Values estimated by a neural network for known or invented materials:

C6H6N4NiS2 in P212121 by ML-r2SCAN+rVV10 => effective mass of electrons 11.2 m_0